Surrogate-model predictions

Compound & Theory & Remark & Result \\
\hline
1T-PtTe$_{2}$(0001) on a tetragonal Ag$_{2}$BaGeS$_{4}$(100) substrate & ML-estimated r2SCAN+rVV10 & this method failed a lab check: work of separation & work of interfacial separation 0.35 J m⁻² \\
tetragonal InBi(001) on a cubic ZrC(100) substrate & ML-estimated r2SCAN+rVV10 & - & work of interfacial separation 0.79 J m⁻² \\
P4/mmm MnPt(001) on R-3m MgCN2(01-12) & ML-estimated r2SCAN+rVV10 & this method failed a lab check: work of separation & work of interfacial separation 0.77 J m⁻² \\
WSi$_{2}$(110)–Li(110) interface & ML-estimated r2SCAN+rVV10 & this method has passed no lab check, and failed one on pairs that react & work of separation (WoS) 1.98 J m⁻² \\
orthorhombic AgCuS(010) on a monoclinic InTaO$_{4}$(010) substrate & ML-estimated r2SCAN+rVV10 & - & work of interfacial separation 0.72 J m⁻² \\
body-centered cubic Na(110) on a hexagonal Cd(10-10) substrate & ML-estimated r2SCAN+rVV10 & - & work of interfacial separation 0.85 J m⁻² \\
hexagonal CuS(0001) on a hexagonal La(0001) substrate & ML-estimated r2SCAN+rVV10 & - & work of interfacial separation 4.36 J m⁻² \\
tetragonal Nb$_{5}$Si$_{3}$(101) on a monoclinic TaSb$_{2}$(001) substrate & ML-estimated r2SCAN+rVV10 & - & work of interfacial separation 3.94 J m⁻² \\
hexagonal Dy(10-10) on a monoclinic Pt$_{5}$Se$_{4}$(001) substrate & ML-estimated r2SCAN+rVV10 & - & work of interfacial separation 3.11 J m⁻² \\
Fm-3m KI(100) on Immm Na2PtO2(010) & ML-estimated r2SCAN+rVV10 & - & work of interfacial separation 0.48 J m⁻² \\
half-Heusler TmNiSb(100) on a kesterite-type Cu$_{2}$ZnGeTe$_{4}$(001) substrate & ML-estimated r2SCAN+rVV10 & - & work of interfacial separation 1.9 J m⁻² \\
Fm-3m Li2Se(110) on P4/nmm PrOBr(001) & ML-estimated r2SCAN+rVV10 & - & work of interfacial separation 0.3 J m⁻² \\
B2 TmTl(111) on a cubic MgSe(100) substrate & ML-estimated r2SCAN+rVV10 & this method failed a lab check: work of separation & work of interfacial separation 0.99 J m⁻² \\
monoclinic Bi$_{2}$In$_{4}$S$_{9}$(001) on a tetragonal Sr$_{2}$ZnN$_{2}$(001) substrate & ML-estimated r2SCAN+rVV10 & - & work of interfacial separation 1.04 J m⁻² \\
AlB2-type YbSi$_{2}$(11-20) on an orthorhombic YSi(001) substrate & ML-estimated r2SCAN+rVV10 & - & work of interfacial separation 1.53 J m⁻² \\
face-centered cubic Pb(111) on a tetragonal CuAu(001) substrate & ML-estimated r2SCAN+rVV10 & - & work of interfacial separation 2.2 J m⁻² \\
hexagonal WC(10-10) on a tetragonal Pt$_{2}$Si(100) substrate & ML-estimated r2SCAN+rVV10 & - & work of interfacial separation 3.45 J m⁻² \\
hexagonal Nb$_{3}$S$_{4}$(10-10) on a hexagonal Be(0001) substrate & ML-estimated r2SCAN+rVV10 & - & work of interfacial separation 1.69 J m⁻² \\
hexagonal Sr(10-11) on a hexagonal MoC(10-10) substrate & ML-estimated r2SCAN+rVV10 & - & work of interfacial separation 2.59 J m⁻² \\
cubic TiN(100) on a cubic CoAl(100) substrate & ML-estimated r2SCAN+rVV10 & - & work of interfacial separation 3.4 J m⁻² \\
orthorhombic NiGe(011) on a rhombohedral KBrO$_{3}$(11-20) substrate & ML-estimated r2SCAN+rVV10 & this method failed a lab check: work of separation & work of interfacial separation 1.04 J m⁻² \\
Pm-3n V3Sn(110) on P4/nmm BaHI(001) & ML-estimated r2SCAN+rVV10 & this method failed a lab check: work of separation & work of interfacial separation 0.72 J m⁻² \\
HfSiO$_{4}$(100)–Y(0001) interface & ML-estimated r2SCAN+rVV10 & this method failed a lab check: a work of adhesion's change between two substrates & work of separation (WoS) 1.76 J m⁻² \\
I4/mcm Pt3Ge(211) on P-6m2 NbN(10-10) & ML-estimated r2SCAN+rVV10 & - & work of interfacial separation 2 J m⁻² \\
cubic TiN(100) on a tetragonal InGaAs$_{2}$(001) [zincblende (100)] substrate & ML-estimated r2SCAN+rVV10 & this method failed a lab check: work of separation & work of interfacial separation 1.14 J m⁻² \\
rhombohedral GeTe(11-20) on a rhombohedral MgCN$_{2}$(11-20) substrate & ML-estimated r2SCAN+rVV10 & - & work of interfacial separation 0.63 J m⁻² \\
P63/mmc Cd(0001) on P-6m2 MoP(0001) & ML-estimated r2SCAN+rVV10 & - & work of interfacial separation 2.63 J m⁻² \\
bcc Cr(111) on a cubic LaRu$_{2}$(111) substrate & ML-estimated r2SCAN+rVV10 & - & work of interfacial separation 3.47 J m⁻² \\
orthorhombic BiTaO$_{4}$(010) on a γ-Mg$_{2}$GeO$_{4}$(111) substrate & ML-estimated r2SCAN+rVV10 & - & work of interfacial separation 1.97 J m⁻² \\
trigonal SiTe$_{2}$(01-11) on a trigonal BaMg$_{2}$Bi$_{2}$(10-11) substrate & ML-estimated r2SCAN+rVV10 & this method failed a lab check: work of separation & work of interfacial separation 0.32 J m⁻² \\
hexagonal Ru$_{7}$B$_{3}$(10-10) on a rhombohedral AlF$_{3}$(01-12) substrate & ML-estimated r2SCAN+rVV10 & this method failed a lab check: work of separation & work of interfacial separation 0.63 J m⁻² \\
cubic ZrN(100) on a tetragonal Nb$_{4}$N$_{5}$(001) substrate & ML-estimated r2SCAN+rVV10 & - & work of interfacial separation 2.63 J m⁻² \\